# Learned estimates of DFT results for real and hypothetical materials (not calculations)

compound; symmetry; system; method; remark; result
SmRh2Si2; Pmma; -; ML-r²SCAN; -; elastic tensor component C13 110 GPa
TiCu2Al3; Cmmm; -; ML-r²SCAN; -; lowest of the three principal unscreened plasma energies 3.9 eV
Ca3La2InN2F; Amm2; -; ML-r²SCAN+rVV10; -; absorption cross section per unit volume of a small sphere in water from 700 to 1350 nm 8.3 μm²/μm³
BaCa2B2As3; P-1; -; ML-r²SCAN + spin-orbit coupling; -; r2SCAN band gap with spin-orbit coupling 0.5 eV
Zn2Sn2As3P; C2; As vacancy; ML-HSE06; further charges may be stable; (1+/0) thermodynamic transition level below the conduction band edge 0.5 eV
amorphous Zr64Si22W14 oxide; -; -; ML-r²SCAN+rVV10; a learned potential made the glass; average cation coordination number 5.7
Zn2GeF6; P-31m; -; ML-r²SCAN; -; frequency of the highest polar LO mode 464 1/cm
Ca4Sn; C2/m; -; ML-r²SCAN; -; total density of states (TDOS) at E_F 0.52 per eV per atom
BaFe2(P2O7)2; P-1; evaluated at temperature T = 300 K; ML-r²SCAN+U; -; phonon thermal conductivity for a grain size of 100 nm 2.7 W/mK
Ra2MgWO6; C2/m; -; ML-r²SCAN + spin-orbit coupling; -; r2SCAN band gap with spin-orbit coupling 3.3 eV
AgInS2; I-42d; S monovacancy, under the most favorable growth conditions for the defect; ML-r²SCAN with HSE06 band edges; further charges may be stable; energy of formation for net charge +2 with the electron chemical potential at the VBM 0.7 eV
K3AsSe4; R3c; -; ML-r²SCAN+rVV10 and r²SCAN; -; maximum e_31,f of a clamped film 0.5 C/m²
Sc4Ni3Ga; R-3m; -; ML-r²SCAN; -; R(650 nm) 36 %
Cr3In2Fe10Ge3; P6/mmm; -; ML-r²SCAN; -; spin polarization at the Fermi level -24 %
Tl4PaBr4; C2/m; -; ML-r²SCAN+rVV10; -; ΔH_f (incl. SOC) -0.9 eV atom⁻¹
C15H13F; Cc; S substitutional on F; ML-r²SCAN+rVV10 with HSE06 band edges; further charges may be stable; (1+/0) thermodynamic transition level below the conduction band edge 4.1 eV